Surrogate-model predictions

P6/mmm LaGa$_2$(10-12)/I4/mmm SrGa$_4$(112) stack
functional: surrogate r2SCAN+rVV10
ideal work of separation: 1.7 J m⁻²

R3m MoS$_2$(0001)/Imma Zn$_2$SnO$_4$(010) [spinel (110)] stack
functional: surrogate r2SCAN+rVV10
ideal work of separation: 0.5 J m⁻²

RuAl(110) on top of Ca-terminated CaTiO$_3$(010)
functional: surrogate r2SCAN+rVV10
remark: this method failed a lab check: a work of adhesion's change between two substrates
ideal work of separation: 1.1 J m⁻²

P63/mmc GaSe(0001) on F-43m GaP(110)
functional: surrogate r2SCAN+rVV10
ideal work of separation: 0.2 J m⁻²

Pmc2$_1$ AlInN$_2$(100) [wurtzite (11-20)]/Pm-3m KMgF$_3$(110) stack
functional: surrogate r2SCAN+rVV10
ideal work of separation: 1.5 J m⁻²

P63mc ZnO(0001)A on P-3m1 SrZn2As2(0001)
functional: surrogate r2SCAN+rVV10
ideal work of separation: 1.6 J m⁻²

Fm-3m YH$_2$(110)/R-3c InF$_3$(01-12) stack
functional: surrogate r2SCAN+rVV10
remark: this method failed a lab check: work of separation
ideal work of separation: 3.3 J m⁻²

In(101) on top of Pd-terminated PdCoO$_2$(0001)
functional: surrogate r2SCAN+rVV10
remark: this method has passed no lab check, and failed one on pairs that react
ideal work of separation: 3.6 J m⁻²

Fm-3m HfO$_2$(110)/Fm-3m BaF$_2$(110) stack
functional: surrogate r2SCAN+rVV10
ideal work of separation: 1.1 J m⁻²

Fm-3m InTe(110)/R-3c LaCuO$_3$(10-14) stack
functional: surrogate r2SCAN+rVV10
ideal work of separation: 1.3 J m⁻²

Fm-3m Pd(110)/Fm-3m CoSi$_2$(111) stack
functional: surrogate r2SCAN+rVV10
ideal work of separation: 4.1 J m⁻²

Pm-3m NbO(110)/P4/nmm AgLaOS(102) stack
functional: surrogate r2SCAN+rVV10
remark: this method failed a lab check: work of separation
ideal work of separation: 1.8 J m⁻²

Immm Nb$_3$B$_4$(001)/Pnma SrZnO$_2$(101) stack
functional: surrogate r2SCAN+rVV10
remark: this method failed a lab check: work of separation
ideal work of separation: 2.7 J m⁻²

Pm-3n V$_3$Sn(100)/Cmcm TiSi$_2$(010) stack
functional: surrogate r2SCAN+rVV10
ideal work of separation: 4.3 J m⁻²

I4/mmm WSi$_2$(101)/I4/mmm SrGa$_4$(101) stack
functional: surrogate r2SCAN+rVV10
ideal work of separation: 2.2 J m⁻²

Fd-3m YIr$_2$(110)/Pa-3 RuTe$_2$(110) stack
functional: surrogate r2SCAN+rVV10
remark: this method failed a lab check: work of separation
ideal work of separation: 2.8 J m⁻²